1. Y on an a-Al$_{2}$O$_{3}$ substrate: ML-r2SCAN (remark: a learned potential made the glass; this method failed a lab check) metal gate effective work function 3.4 eV
2. crystalline AlCr on an a-Al$_{2}$O$_{3}$ substrate: ML-r2SCAN (remark: a learned potential made the glass; this method failed a lab check) metal gate effective work function 3.7 eV
3. LaSi on an a-Al$_{2}$O$_{3}$ substrate: ML-r2SCAN (remark: a learned potential made the glass; this method failed a lab check) metal gate effective work function 3.4 eV
4. Ru$_{3}$Pb on an a-HfO$_{2}$ substrate: ML-r2SCAN (remark: a learned potential made the glass; this method failed a lab check) metal gate effective work function 4.3 eV
5. CoTc on an a-HfSiO$_{4}$ substrate: ML-r2SCAN (remark: a learned potential made the glass; this method failed a lab check) metal gate effective work function 4.5 eV
6. IrSr on an a-HfO$_{2}$ substrate: ML-r2SCAN (remark: a learned potential made the glass; this method failed a lab check) metal gate effective work function 3.3 eV
7. ScW on an a-SiO$_{2}$ substrate: ML-r2SCAN (remark: a learned potential made the glass; this method failed a lab check) metal gate effective work function 3.3 eV
8. crystalline Ta3Nb on amorphous SiO2: ML-r2SCAN (remark: a learned potential made the glass; this method failed a lab check) metal gate effective work function 4.0 eV
9. Sn3W on amorphous Al2O3: ML-r2SCAN (remark: a learned potential made the glass; this method failed a lab check) metal gate effective work function 4.3 eV
10. largely disordered Ru$_{3}$Lu on an a-Al$_{2}$O$_{3}$ substrate: ML-r2SCAN (remark: a learned potential made the glass; this method failed a lab check) metal gate effective work function 4.0 eV
11. NiPb on an a-SiO$_{2}$ substrate: ML-r2SCAN (remark: a learned potential made the glass; this method failed a lab check) metal gate effective work function 4.0 eV
12. crystalline PtC on amorphous HfO2: ML-r2SCAN (remark: a learned potential made the glass; this method failed a lab check) metal gate effective work function 4.7 eV